1. Ca2CdO3 (calcium cadmium oxide) (#10): ML-r2SCAN, quasi-harmonic to first order mean linear thermal expansion at 300 K by r2SCAN 12 10⁻⁶/K
2. Ac2Si2Te3S10 (#14), T = 300 K: ML-DFT (r2SCAN) isotopically pure lattice thermal conductivity 0.8 W/(m K)
3. La3Sm9W2O24 (lanthanum samarium tungsten oxide) (#122), (211) surface plane: ML-DFT (r2SCAN) surface energy 1.1 J/m2
4. PbNi2O4 (lead nickel oxide) (#64): ML-hybrid DFT (HSE06) predicted band gap 1.1 eV
5. cubic ZrRu(110) on top of rhombohedral NiCl2(0001): ML-r2SCAN+rVV10 (remark: this method failed a lab check) work of separation 1.1 J/m²
6. InGaP (31.25% In)/AlGaAs (75% Al) heterostructure, strained to AlAs0.3125Sb0.6875 (001): ML-HSE06+SOC (remark: this method failed a lab check) electron barrier from the first layer into the second 0.3 eV
7. Ba2AgAlAs2Se (#160): ML-hybrid DFT (HSE06) predicted band gap 0.8 eV
8. bilayer SiAs2: ML-r2SCAN+rVV10 (remark: this method failed a lab check) work of separation 0.29 J/m²
9. SiB3 (Imma), Al on Si's site: an ML model of the study of a defect (r2SCAN, against HSE06's band edges) (remark: further charges may be stable) defect's formation energy in mid-gap, under the growth that favours it 1.2 eV
10. Si-Ta-Mg-O glass (cation ratio Si:Ta:Mg = 46:32:22): ML-DFT (r2SCAN) (remark: a learned potential made the glass) formation energy -2.9 eV/atom
11. Pd2Al2O7 (palladium aluminum oxide) (#12): ML-DFT (r2SCAN) predicted band gap 1.5 eV
12. HgCd7Te8 (mercury cadmium telluride) (#216), Li on the Hg site (Li_Hg), under the most favorable growth conditions for the defect: ML-r2SCAN+rVV10 with HSE06 band edges (remark: further charges may be stable) formation energy with Fermi level in mid gap 0.2 eV